# Estimates from a network trained on simulations for known or invented materials (not simulated directly)

crystal; symmetry; case; method; remark; result
Au₂InNi; Pmmm, no. 47; (110) slab; ML-r2SCAN; -; adsorption energy of NH3 by r2SCAN -0.69 eV
GeInN₃Zn; P2₁, no. 4; -; ML-r2SCAN; -; electronic permittivity by r2SCAN 6.17
amorphous Ta61La18Hf12Bi9 oxide; -; -; ML-r²SCAN with HSE06's shift; "a learned potential made the glass; this method failed a lab check"; predicted Tauc gap 4.61 eV
Be₂N₂Sr; I4/mcm, no. 140; -; ML-r2SCAN; without LO-TO splitting; top optical phonon 1026 cm⁻¹
AlCuP₄Sn₂; I4̄2m, no. 121; (102) slab; ML-r2SCAN; -; surface energy 0.85 J/m²
Mg₂S₄Zr; P4₁22, no. 91; (001) slab; ML-r2SCAN; -; ionization potential 6.31 eV
K2BaBr4; R-3; (11-20) surface; ML-r2SCAN; -; ionization potential 6.31 eV
H₂O₇P₂Sr; Pmm2, no. 25; point defect Oᵢ, growth conditions giving the lowest defect formation energy; ML-r²SCAN with HSE06 band edges; further charges may be stable; formation energy with Fermi level in mid gap 1.87 eV
Ba2Sr4N3Cl3; P212121; -; ML-r²SCAN+rVV10; -; hole mass 15.4 m_e
BeMn; P4/mmm, no. 123; -; ML-r2SCAN; -; energy of formation -0.11 eV per atom
monolayer SnSe/Cu(111); -; -; ML-r²SCAN+rVV10; -; unrelaxed work of separation 1.11 J/m²
Te₂O₅(100) covered by BaF₂(110), lattice match 2; -; -; ML-r²SCAN+rVV10 with HSE06 band edges; -; valence offset (film less substrate) 0.13 eV